Properties predicted by machine learning for known or invented materials (not simulated directly).

When GaAlTe2 in R-3 is calculated with ML-r2SCAN+rVV10, the bulk elastic modulus is 20.5 GPa. When FeMnMg5B5 in Cmcm is calculated with ML-r2SCAN, the bulk elastic modulus is 92 GPa. We ran ML-r2SCAN on Nb2HfO7 in Cm and found that its bulk elastic modulus is 160 GPa. When GaIrSr in P-62m is calculated with ML-r2SCAN, the bulk elastic modulus is 78 GPa. We ran ML-PBEsol on AuHg2Ag5Sc5Hf5 in I212121 and found that its bulk elastic modulus is 109 GPa. When Hg3Cd21Ba2Sb4Te32 in P-1 is calculated with ML-r2SCAN+rVV10, the bulk elastic modulus is 30.4 GPa. We ran ML-r2SCAN on Al2PdNi3Mo2 in Pn-3m and found that its bulk elastic modulus is 209 GPa. We ran ML-r2SCAN on Bi2PdMg8 in C2/m and found that its bulk elastic modulus is 42.3 GPa.